# Learned estimates of DFT results for possibly hypothetical materials

ML-r²SCAN gives the (101) surface of Ca3Li4I10 (space group P-1) a valence band maximum below the vacuum level of 6.59 eV.